Estimates from a network trained on simulations (not simulated directly).

Ga-O-N glass (N/(N+O) = 0.17) was studied in an ML model of a learned potential, where its mass per unit volume equals 4.35 g/cc.
Al-Si-Sr-Mg-O-N glass (cation ratio Al:Si:Sr:Mg = 42:33:17:8, N/(N+O) = 0.13) was studied in an ML model of a learned potential, where its mass per unit volume equals 3.08 g/cc.
Within an ML model of a learned potential, Si–Sb–Te–Se glass (18 at.% Si, 18 at.% Sb, 8 at.% Te and 56 at.% Se) is found to have a mass per unit volume of 4.15 g/cc.
La$_{0.56}$Al$_{0.35}$Si$_{0.09}$O$_x$ glass was studied in an ML model of a learned potential, where its mass per unit volume equals 4.95 g/cc.
Ga–Ge–Se glass (42 at.% Ga, 43 at.% Ge and 15 at.% Se) was studied in an ML model of a learned potential, where its mass per unit volume equals 4.81 g/cc.
Within an ML model of a learned potential, Ge–Si–Se–S glass (19 at.% Ge, 5 at.% Si, 42 at.% Se and 34 at.% S) is found to have a mass per unit volume of 3.06 g/cc.
Si$_{0.59}$La$_{0.41}$O$_x$ glass was studied in an ML model of a learned potential, where its mass per unit volume equals 4.11 g/cc.
Ga–Ge–As–S glass (15 at.% Ga, 4 at.% Ge, 7 at.% As and 74 at.% S) was studied in an ML model of a learned potential, where its mass per unit volume equals 2.63 g/cc.
amorphous Si14Ge13Se51S22 was studied in an ML model of a learned potential, where its mass per unit volume equals 3.06 g/cc.
Al-Si-Sr-O-N glass (cation ratio Al:Si:Sr = 44:43:13, N/(N+O) = 0.2) was studied in an ML model of a learned potential, where its mass per unit volume equals 2.99 g/cc.
Within an ML model of a learned potential, Al$_{0.72}$Mg$_{0.19}$Ta$_{0.09}$O$_x$ glass is found to have a mass per unit volume of 3.63 g/cc.
Si–As–Se glass (65 at.% Si, 27 at.% As and 8 at.% Se) was studied in an ML model of a learned potential, where its mass per unit volume equals 3.66 g/cc.
Within an ML model of a learned potential, Al$_{0.62}$Te$_{0.38}$O$_x$ glass is found to have a mass per unit volume of 3.83 g/cc.
Within an ML model of a learned potential, amorphous Ta48Si33Mg19 oxynitride with 40% N is found to have a mass per unit volume of 5.74 g/cc.
amorphous Ge10Si9Se81 was studied in an ML model of a learned potential, where its mass per unit volume equals 3.74 g/cc.
Within an ML model of a learned potential, Ga–Ge–As–Te–Se glass (8 at.% Ga, 18 at.% Ge, 14 at.% As, 51 at.% Te and 9 at.% Se) is found to have a mass per unit volume of 5.13 g/cc.